Calculated results with some random noise added

approximate HSE06 gives the nearest-neighbour pair of a single N atom replacing O and F substituting for O in InGaZnO4 (space group P2/m) (an ordered alloy) a binding energy (attraction positive) for F_O(+1) + N_O(-1) → F_O–N_O(0) of 0.85 eV.

approximate HSE06 predicts that Pt on Si's site next to Sb on Si's site in diamond cubic Si (space group Fd-3m) has a binding energy (positive if they attract) (Pt_Si(-1) + Sb_Si(+1) → Pt_Si–Sb_Si(0)) of 0.31 eV.

approximate HSE06 predicts that the 1NN complex of a single C atom replacing N with substitutional C on the N site in wurtzite AlN has a charge-conserving binding energy for C_N(-1) + C_N(0) → C_N–C_N(-1) of 0.53 eV.

approximate HSE06 predicts that Sc at a site normally held by Si paired with P on the C sublattice at nearest-neighbour distance in 4H-SiC (space group P63mc) has a charge-neutral pair binding energy of 3.03 eV.

approximate HSE06 predicts that a nearest-neighbor pair of an O_As substitution and Mg on the Ga site in zinc-blende GaAs (remark: the host may rearrange around O_As(-1)) has a pair binding energy at total charge -2 of 1 eV.

approximate HSE06 gives a nearest-neighbor pair of a P atom occupying a Ge site and F on the O site in quartz-type GeO2 (remark: F_O–P_Ge(0) has rearranged away from the named sites) a charge-conserving binding energy for F_O(-1) + P_Ge(+1) → F_O–P_Ge(0) of 0.65 eV.

approximate HSE06 predicts that the O_F-Y_Ca complex in CaF2 (space group Fm-3m) has a binding energy of the +1 complex of -0.11 eV.

approximate HSE06 gives a complex of C replacing an O atom and Ga in place of one Zr atom in monoclinic ZrO2 a fixed-charge binding energy (q = -3) of 0.08 eV.

approximate HSE06 predicts that N at an O site beside N at an O site in alpha-Al2O3 (space group R-3c) has a binding energy when E_F lies at mid-gap of -0.64 eV.

approximate HSE06 predicts that the C_Si-Na_i pair in α-quartz SiO2 (remark: the host may rearrange around C_Si–Na_i(-1); C_Si–Na_i can rearrange into a lower defect; the host may rearrange around Na_i(-1)) has a binding energy (positive if they attract) (C_Si(0) + Na_i(-1) → C_Si–Na_i(-1)) of 1.88 eV.

approximate HSE06 gives aluminum on the zirconium site next to a N_O substitution in HfZrO4 (space group Pc) (an ordered alloy) a neutral binding energy of 2.06 eV.

approximate HSE06 gives a nearest-neighbor pair of Y at a Hf site and Y at a Hf site in monoclinic HfO2 (remark: the host may rearrange around Y_Hf–Y_Hf(+1); the host may rearrange around Y_Hf(+1)) a charge-conserving binding energy for Y_Hf(0) + Y_Hf(+1) → Y_Hf–Y_Hf(+1) of 0.33 eV.

approximate HSE06 gives an empty Mo lattice site next to N on the S sublattice in bulk 2H-MoS2 (remark: N_S–v_Mo can rearrange into a lower defect) a fixed-charge binding energy (q = 0) of 1 eV.

approximate HSE06 predicts that a complex of C substituting for Ga and an empty Ga lattice site at nearest-neighbour separation in wurtzite GaN has a charge-conserving binding energy for C_Ga(+1) + v_Ga(-2) → C_Ga–v_Ga(-1) of 2.12 eV.

approximate HSE06 predicts that N occupying one O site with an interstitial H atom as its nearest neighbour in cubic Sc2O3 (space group Ia-3) has a complex binding energy for total charge 0 of 1.54 eV.

approximate HSE06 predicts that the Cl_Se-H_i pair in zinc-blende ZnSe (space group F-43m) (remark: Cl_Se–H_i(+2) is lower with its parts further apart) has an energy lowering upon pairing, Cl_Se(+1) + H_i(+1) → Cl_Se–H_i(+2) of -0.76 eV.

approximate HSE06 predicts that Re at a site normally held by W and substitutional Cl on the Se site on neighbouring sites in bulk 2H-WSe2 (remark: the donor level of Re_W is probably too deep) has a binding energy (positive if they attract) (Cl_Se(+1) + Re_W(0) → Cl_Se–Re_W(+1)) of -0.11 eV.

approximate HSE06 gives a complex of an O atom occupying a N site and the N vacancy in β-Si3N4 (remark: the host may rearrange around O_N(0)) a binding energy associated with O_N(0) + v_N(-1) → O_N–v_N(-1) of 1.14 eV.

approximate HSE06 predicts that an Al atom occupying a B site next to a vacant N site in h-BN (remark: Al_B–v_N(-1) has rearranged away from the named sites) has an energy gain upon Al_B(0) + v_N(-1) → Al_B–v_N(-1) of 3.24 eV.

approximate HSE06 predicts that a Hf atom occupying an In site paired with N replacing an O atom in c-In2O3 has a binding energy (positive if they attract) (Hf_In(+1) + N_O(+1) → Hf_In–N_O(+2)) of 0.07 eV.

approximate HSE06 predicts that Si in place of one Hf atom paired with Y on the Hf site in hafnon, HfSiO4 has a binding energy of the complex formed via Si_Hf(+1) + Y_Hf(-1) → Si_Hf–Y_Hf(0) of 0.45 eV.

approximate HSE06 predicts that Be on Ga's site next to Zr on Ga's site in β-Ga2O3 has a binding energy of the complex formed via Be_Ga(-1) + Zr_Ga(+1) → Be_Ga–Zr_Ga(0) of 0.86 eV.

approximate HSE06 gives the Cd monovacancy paired with the V_Cd defect at nearest-neighbour distance in zinc-blende CdTe (space group F-43m) (remark: v_Cd–v_Cd(0) can rearrange into a lower defect; the host may rearrange around v_Cd–v_Cd(0); v_Cd–v_Cd can rearrange into a lower defect) a binding energy of the neutral pair of 0.57 eV.

approximate HSE06 gives the H_i defect as a nearest neighbour of Ga substituting for Zn in wurtzite ZnO a neutral-state association energy of -0.06 eV.

approximate HSE06 gives a nearest-neighbor pair of a H_i interstitial and a N atom occupying an O site in anatase TiO2 (remark: N_O–H_i(+6) may not be converged) a binding energy at E_F = mid-gap of -0.53 eV.

approximate HSE06 gives F on O's site next to a vacancy of O in wurtzite BeO a binding energy of the neutral pair of 0.88 eV.

approximate HSE06 gives Hf at a site normally held by Y and the Hf-on-Y substitution side by side in cubic Y2O3 a charge-neutral pair binding energy of 0.16 eV.

approximate HSE06 predicts that a vacancy of O next to interstitial H in zircon, ZrSiO4 (remark: the atom fills the vacancy) has a binding energy (positive if they attract) (v_O(0) + H_i(+1) → v_O–H_i(+1)) of 1.91 eV.

approximate HSE06 predicts that an O atom at an interstitial site beside Al replacing a La atom in hexagonal La2O3 (space group P-3m1) has a binding energy (positive if they attract) (Al_La(+1) + O_i(0) → Al_La–O_i(+1)) of -0.08 eV.

approximate HSE06 gives Sn on the Ge sublattice directly beside S occupying one Ge site in germanium a reaction energy gain for S_Ge(+2) + Sn_Ge(0) → S_Ge–Sn_Ge(+2) of 0.06 eV.

approximate HSE06 gives a complex of Hf in place of one Al atom and N on the O site in rhombohedral LaAlO3 a binding energy of the pair in charge state 0 of 0.54 eV.

approximate HSE06 predicts that Sc on Mg's site next to a vacancy of Mg in rock-salt MgO has a neutral complex dissociation energy of 6.39 eV.